Rough figures, taken from calculations and perturbed at random

## α-Al2O3, substitutional Ca on the Al site as a nearest neighbour of the Si_Al substitutional defect
approximate HSE06 results
transition level for +2/+1 relative to the VBM: -0.16 eV

## wurtzite GaN, As at a site normally held by N and Li occupying one Ga site side by side
approximate HSE06 results
remark: As_N–Li_Ga can rearrange into a lower defect
thermodynamic charge transition level (0/-1) from the valence band: 1.09 eV

## monoclinic ZrO2, N_O substitutional defect directly beside H at an interstitial site
approximate HSE06 results
remark: N_O–H_i(+6) may not be converged; N_O–H_i(+5) may not be converged
+6/+5 charge-state transition energy above the VBM: 0.56 eV

## monoclinic HfO2, first-neighbour pair formed by a single Ca atom replacing Hf and Ti occupying one Hf site
approximate HSE06 results
remark: the host may rearrange around Ca_Hf–Ti_Hf(0)
E(0/-2) − E_VBM: 1.41 eV